compound & functional & Ec − EF at the interface [eV] \\
\hline
nickel(001) in contact with wolframite-structured magnesium tungstate (010) & ML-r2SCAN+rVV10 with HSE06 band edges & 0.74 \\
antimony(0001) in contact with rutile-structured magnesium fluoride (100) & ML-r2SCAN+rVV10 with HSE06 band edges & 2.56 \\
zinc(0001) in contact with TiO2-terminated cubic perovskite-structured strontium titanate (001) & ML-r2SCAN+rVV10 with HSE06 band edges & 0.25 \\
titanium aluminide (101) in contact with zircon-structured hafnium silicate (101) & ML-r2SCAN+rVV10 with HSE06 band edges & 2.83 \\